Approximate values from a learned model for real and hypothetical materials.

When the InxGa1−xSb (x = 0.1875)/In0.4375Al0.375Ga0.1875As0.75Sb0.25 interface on a (001) GaAs0.375Sb0.625 substrate is calculated with ML-HSE06 with spin–orbit coupling (remark: this method failed a lab check), the conduction band offset E_c(In0.4375Al0.375Ga0.1875As0.75Sb0.25) − E_c(In0.1875Ga0.8125Sb) is -0.32 eV.

We ran ML-r2SCAN+rVV10 on NaAlGeSe4 in I-4 and found that its estimated band-gap energy is 2.51 eV.

We ran ML-BEEF-vdW, on RPBE's structures on the (101) surface of VIrSe4 in Cmmm and found that its BEEF-vdW sulfur adsorption energy E_ads is -0.01 eV.

We ran ML-r2SCAN+rVV10 on amorphous aluminum silicon oxynitride (Si/(Al+Si) = 0.37, N/(N+O) = 0.42) (remark: a learned potential made the glass) and found that its Young modulus is 180 GPa.